ML estimates (not first-principles results).

Calculations on tetragonal lithium calcium phosphide LiCaP (#129) with ML-r²SCAN yield a m* (hole polaron) of 0.71 m0. With ML-r²SCAN, we obtain for monoclinic calcium platinum magnesium germanide Ca<sub>2</sub>Pt<sub>2</sub>MgGe<sub>3</sub> (#8) a largest principal plasma frequency of 4.59 eV. With ML-r2SCAN shifted to the HSE06 gap, we obtain for SrBiCrTcO6 (R3) an E<sub>onset</sub> (direct absorption, α = 10/μm) of 2.61 eV. Calculations on Sr2Cu2NpTe5 (P21) with ML-r2SCAN shifted to the HSE06 gap yield a static index of refraction (electronic only) of 3.20. Calculations on orthorhombic calcium cobalt oxide CaCoO<sub>2</sub> (#31) with ML-r²SCAN yield a F<sub>vib</sub>(298 K) of 26 meV per atom. With ML-r2SCAN+U, we obtain for rhombohedral sodium lanthanum tungsten oxide NaLa<sub>2</sub>WO<sub>6</sub> (#148) (at 300 kelvin) a ρc_v of 2.46 MJ/(m³ K). Calculations on B2Si2O7 (C2/c) (at 300 K) with ML-r²SCAN yield a κ<sub>L</sub> along c of 22.2 W m-1 K-1. Calculations on BaPo (Fm-3m) with ML-r2SCAN+rVV10 yield a minimal lattice thermal conductivity (k<sub>min</sub>) of 0.266 W m-1 K-1. Calculations on orthorhombic intermetallic YPtTa<sub>3</sub> (#63) with ML-r²SCAN yield an abs. cross section per particle volume (small sphere in water, 700–1350 nm) of 4.37 μm²/μm³. Calculations on orthorhombic Po<sub>2</sub>O<sub>5</sub>H<sub>2</sub> (#65) with ML-r2SCAN shifted to the HSE06 gap yield a double refraction at long wavelengths of 0.149. Calculations on orthorhombic intermetallic Be<sub>2</sub>Zn<sub>3</sub> (#43) with ML-r²SCAN yield a minimum unscreened plasma frequency of 5.39 eV. Calculations on triclinic C<sub>18</sub>H<sub>16</sub>O<sub>4</sub>Cu<sub>2</sub> (#2) with ML-r2SCAN+rVV10 yield an electron effective mass for density of states calculations of 10.4 m0.